Predictions of a model fitted to DFT for real and hypothetical materials:

Calculations on the β-AlGaO3/β-(Al0.375Ga0.625)2O3 interface on β-Sc2O3(001) with an ML model of a dielectric-dependent hybrid + SOC (remark: this method failed a lab check) yield an Ev(first layer) - Ev(second layer) of -0.05 eV.